# Output of a DFT surrogate

Task: estimate the ML-r2SCAN shifted to the HSE06 gap result for TlAgB2F8 (R-3, No. 148).
Answer: Abbe coefficient 75

Q: What does ML-r2SCAN+U give for Mo2CuMg2F14 (C2/c, No. 15)?
A: The net magnetization is 0.123 μB/atom.

Q: What does ML-r2SCAN give for AuPdGa6Sc4Zr4 (R-3m, No. 166)?
A: The ⟨ε2^inter⟩ (800–2500 nm) is 39.4.

Q: What does ML-r2SCAN give for V8AlP2 (C2/m)?
A: The ρλ is 22.1 ×10⁻¹⁶ Ω m².

Q: What does ML-r2SCAN give for TiAg2BiW2O10 (P-1)?
A: The ν is 0.324.

Task: estimate the ML-r2SCAN+U shifted to the HSE06 gap result for Ba2TlF6 (P4_2nm, No. 102).
Answer: absorption coefficient at 589 nm from direct transitions 0.0 per μm

Q: What does ML-r2SCAN+rVV10 with HSE06 band edges give for cubic SrO(100) with an orthorhombic Sc2S3(111) overlayer?
A: The conduction band lineup (Sc2S3 measured from SrO) is -1.95 eV.

Task: estimate the ML-r2SCAN result for PtTaSr (P4/nmm, No. 129).
Answer: reflectance (λ = 450 nm) 37.6 %

Task: estimate the ML-r2SCAN result for Sn2GaZr5 (I4/mcm, No. 140).
Answer: N(EF) 0.81 per eV per atom

Q: What does ML-r2SCAN+rVV10 give for cubic ThGe(100) deposited on cubic RuAl(100)?
A: The work function of ThGe minus that of RuAl is -0.60 eV.

Task: estimate the ML-r2SCAN result for Ni4CdLuSr (Pmc2_1, No. 26).
Answer: highest plasma frequency ωp in any direction 3.33 eV

Q: What does ML-r2SCAN shifted to the HSE06 gap give for TaNbZn4In2N8 (Pmn21)?
A: The threshold energy for direct absorption of 10 per micrometer is 4.01 eV.

Task: estimate the ML-r2SCAN result for HfAg2SrS4 (I222, No. 23).
Answer: predicted logarithmic volume derivative of the minimum direct bandgap 3.85 eV

Task: estimate the ML-r2SCAN+rVV10 result for melt-quenched amorphous Ti0.85Ta0.15O0.83N0.83 (remark: a learned potential made the glass).
Answer: mean cation coordination number 5.30

Q: What does ML-r2SCAN give for In4Zn4Be2ErHo (P-6m2, No. 187)?
A: The E is 119 GPa.

Task: estimate the ML-r2SCAN result for In2Mg3N4 (P1, No. 1).
Answer: splitting of the top two valence bands 0.036 eV

Q: What does ML-r2SCAN give for WZrSi (Pnma, No. 62)?
A: The ν is 0.259.

Q: What does ML-HSE06 give for Li2Ge2SbAs (P3m1)?
A: The predicted energy gap including spin-orbit interaction is 0.26 eV.

Task: estimate the ML-r2SCAN+rVV10 result for GaCa4Sb4 (P4_2/nmc, No. 137).
Answer: formation enthalpy with spin-orbit coupling -0.97 eV per atom

Q: What does ML-r2SCAN give for PdLi2H3 (Cmmm, No. 65)?
A: The unscreened free-carrier plasma energy ħω_p is 4.82 eV.

Q: What does ML-r2SCAN give for RuSn2Te (P21/c)?
A: The mass per unit volume is 7.73 g/cm³.

Q: What does ML-r2SCAN give for Sc3AsS2 (Immm, No. 71)?
A: The vl is 6.75 km s⁻¹.

Q: What does ML-r2SCAN+rVV10 shifted to the HSE06 gap give for Fr2Se5 (C2/m, No. 12)?
A: The threshold energy for direct absorption of 10 per micrometer is 2.05 eV.

Task: estimate the ML-r2SCAN result for Pb2VIn (P6_3/mmc, No. 194).
Answer: E 46.4 GPa